Q: What does ML-r2SCAN give for Pr2Pd2O7 [Fd-3m]?
A: The electron effective mass is 1.05 m_e.

Task: estimate the ML-r2SCAN+rVV10 result for BaHgH8C6N4F6 [C2/c].
Answer: electron effective mass 1.22 m_e

Q: What does ML-r2SCAN+U give for NdCa3V4O12 [R-3]?
A: The electron effective mass is 1.94 m_e.

Task: estimate the ML-r2SCAN+rVV10 result for Na2LaGaS4 [P2/m].
Answer: electron effective mass 0.39 m_e

Task: estimate the ML-r2SCAN+rVV10 result for Mg4VTe3S2 [Fd-3m].
Answer: electron effective mass 1.02 m_e

Q: What does ML-r2SCAN give for Ba22Nb10O47 [P1]?
A: The electron effective mass is 3.2 m_e.

Q: What does ML-r2SCAN+rVV10 give for Zn3As2SBr2F2 [Pm]?
A: The electron effective mass is 0.36 m_e.

Q: What does ML-r2SCAN+rVV10 give for MgScHfN3 [Imm2]?
A: The electron effective mass is 0.32 m_e.

Task: estimate the ML-r2SCAN+rVV10 result for Rb4LiAgSb2Br12 [C2].
Answer: electron effective mass 0.50 m_e

Task: estimate the ML-r2SCAN+U result for BaNi2(AsO4)2 [R-3].
Answer: electron effective mass 0.45 m_e

Task: estimate the ML-r2SCAN result for K2NaIrH6 [Fm-3m].
Answer: electron effective mass 0.60 m_e

Task: estimate the ML-r2SCAN+rVV10 result for MgTcF6 [C2/m].
Answer: electron effective mass 12.6 m_e

Q: What does ML-r2SCAN+rVV10 give for K4HgGe2PbCl6F6 [C2]?
A: The electron effective mass is 0.96 m_e.

Q: What does ML-r2SCAN give for Rb5Ag5Te2Se3O20 [P63]?
A: The electron effective mass is 0.57 m_e.

Task: estimate the ML-r2SCAN+rVV10 result for Hg2PBrCl [Cmme].
Answer: electron effective mass 0.37 m_e

Task: estimate the ML-r2SCAN+rVV10 result for GaBr3 [C2/m].
Answer: electron effective mass 0.65 m_e